| Compound | Symmetry | Case | Theory | Remark | Result |
|---|---|---|---|---|---|
| Li3 Se4 Ta1 | #121 | (101) face, from the bulk band edges | ML-HSE06 | - | ionization potential 6.19 eV |
| Co1 Gd1 O6 Te1 | #163 | - | ML-r2SCAN+U | - | formation energy -2.06 eV/atom |
| Ho1 Mo8 Ta3 | #71 | - | ML-r2SCAN | - | plasma frequency 5.13 eV |
| Al12 Co1 Fe3 | #71 | - | ML-r2SCAN | - | formation energy -0.18 eV/atom |
| Fm-3m Ar (110)/I-42d CuGaSe2 (110) junction | - | - | ML-r2SCAN+rVV10 | this method failed a lab check | work of separation 0.12 J/m² |
| iron | #225 | isolated Ru impurity | ML-r2SCAN | - | heat of solution from its element 0.36 eV |
| C2 Mn1 Mo1 | #166 | (0001) face | ML-RPBE | - | adsorption energy of N by RPBE -0.22 eV |
| amorphous HfSiO4/crystalline Hf3TaC4 interface, interfacial oxygen 2 nm⁻² | - | - | ML-r2SCAN | a learned potential made the glass | unrelaxed work of separation 2.44 J/m² |
| Ga1 Mg2 Mn1 | #99 | - | ML-r2SCAN | - | bulk modulus 56 GPa |
| glassy boron hafnium oxide (Hf/(B+Hf) = 0.22) | - | - | ML-r2SCAN with HSE06's shift | a learned potential made the glass; this method failed a lab check | estimated Tauc gap 6.47 eV |
| Hf3 Mg1 Ni8 | #160 | - | ML-r2SCAN | - | formation energy -0.42 eV/atom |
| Ti4PdAu2Zn | R-3m | - | ML-r2SCAN | - | shear modulus 41.4 GPa |
| Ba2 Ga2 Zn1 | #12 | - | ML-r2SCAN | - | plasma frequency 2.35 eV |
| Cr3Si4RuO14 | C2/c | - | ML-PBEsol+U | - | static dielectric constant 9.2 |
| hexagonal dysprosium oxide | - | Zn in an interstitial position, at the chemical potential limit most favorable to the defect | ML-r2SCAN with HSE06 band edges | further charges may be stable | formation energy with Fermi level in mid gap 2.64 eV |
| P2_12_12_1 BeO2H2 (001)/P2_13 RuSi (110) stack | - | - | ML-r2SCAN+rVV10 with HSE06 band edges | - | valence offset (film less substrate) -4.61 eV |
| monoclinic bismuth iron molybdate | - | - | ML-r2SCAN+U and HSE06 | - | static dielectric constant 27.4 |
| Ba1 Re4 Ti1 | #186 | (21-30) face | ML-r2SCAN | - | work function 2.82 eV |
| melt-quenched amorphous Mo–Ti–Zr (78 at.% Mo, 18 at.% Ti and 4 at.% Zr) | - | - | ML-r2SCAN | a learned potential made the glass; the modulus is about 15% above a fully relaxed glass's | Young's modulus 137 GPa |
| MgY2SnN4 | I-42m | neutral N vacancy, N-rich | ML-r2SCAN | - | formation energy 1.94 eV |
| Al10 Ge2 O25 Si3 | #5 | carriers: electrons | ML-HSE06 with spin-orbit coupling where it matters, over all directions | - | electron effective mass 0.48 m_e |
| As2 Na2 Pd1 | #63 | (130) face | ML-r2SCAN | - | ionization potential 3.44 eV |
| ThO2 (111)–Rh (001) interface | - | - | ML-r2SCAN+rVV10 with HSE06 band edges | - | electron barrier 2.83 eV |
| Al2Cr5Cu5Sn4 | I4/mmm | - | ML-r2SCAN | - | shear modulus 48.9 GPa |